Estimates for ideal, clean interfaces

| Compound | Theory | Remark | Work of separation per unit area [J m⁻²] |
|---|---|---|---|
| Cmcm TlI(111) on a Pnnm CaCl2(100) substrate | surrogate r²SCAN+rVV10 | - | 0.24 |
| P6/mmm NbAu2(11-20) on Pmc21 ScAlN2(010) [wurtzite (10-10)] | surrogate r²SCAN+rVV10 | this method failed a lab check: work of separation | 2.38 |
| Fm-3m BaTe(100) on a P42/nmc ZrO2(100) substrate | surrogate r²SCAN+rVV10 | - | 0.55 |
| Fm-3m Co2FeAl(100) on a P4/mmm MnPt(001) substrate | surrogate r²SCAN+rVV10 | - | 5.22 |
| Fm-3m SrSe(100) on a Pa-3 RuTe2(100) substrate | surrogate r²SCAN+rVV10 | - | 0.46 |
| P4/mmm CoPt(001) on an Im-3m Na(100) substrate | surrogate r²SCAN+rVV10 | - | 1.95 |
| Pm-3m LaZn(111) on a C2/m MgV2O6(001) substrate | surrogate r²SCAN+rVV10 | this method failed a lab check: work of separation | 2.26 |
| Fddd TiGe2(111) on a P4/nmm PbClF(001) substrate | surrogate r²SCAN+rVV10 | this method failed a lab check: work of separation | 0.32 |
| P63/mmc MnBi(10-10) on a Fd-3m C(111) substrate | surrogate r²SCAN+rVV10 | this method failed a lab check: work of separation | 2.91 |
| Fm-3m LaH2(110) on an Im-3m Ta(110) substrate | surrogate r²SCAN+rVV10 | - | 1.92 |
| Pm-3m ScPt3(100) on a Pm-3m CsPbBr3(100) substrate | surrogate r²SCAN+rVV10 | this method failed a lab check: work of separation | 1.43 |
| P63/mmc TlInS2(0001) on a Fd-3m Si(111) substrate | surrogate r²SCAN+rVV10 | - | 0.79 |